Machine-learning estimates, not calculations

Task: estimate the estimated r2SCAN+rVV10 result for cubic ZrO₂(111) covered by rhombohedral MgB₉N(0001).
Answer: ideal work of separation 1.35 J/m²

Task: estimate the estimated r2SCAN+rVV10 result for wurtz-stannite Cu₂CdSiS₄(010) covered by trigonal PtSe₂(0001) (remark: this method failed a lab check: work of separation).
Answer: ideal work of separation 0.41 J/m²

Task: estimate the estimated r2SCAN+rVV10 result for tetragonal TeO₂(100) covered by rhombohedral NaErS₂(101̄4).
Answer: ideal work of separation 0.66 J/m²

Q: What does estimated r2SCAN+rVV10 give for trigonal Sb₂Te(0001) covered by hexagonal Ru(0001)?
A: The ideal work of separation is 2.24 J/m².

Task: estimate the estimated r2SCAN+rVV10 result for hexagonal KSnAs(101̄0) covered by orthorhombic YGe₃(010) (remark: this method failed a lab check: work of separation).
Answer: ideal work of separation 1.24 J/m²

Task: estimate the estimated r2SCAN+rVV10 result for orthorhombic CaNb₂O₄(010) covered by tetragonal WSi₂(110) (remark: this method failed a lab check: work of separation).
Answer: ideal work of separation 1.36 J/m²

Q: What does estimated r2SCAN+rVV10 give for orthorhombic Cr₃C₂(001) covered by hexagonal TiSe(101̄0)?
A: The ideal work of separation is 2.66 J/m².

Q: What does estimated r2SCAN+rVV10 give for orthorhombic Ge₂ON₂(010) covered by orthorhombic W₂C(010) (remark: this method failed a lab check: work of separation)?
A: The ideal work of separation is 3.63 J/m².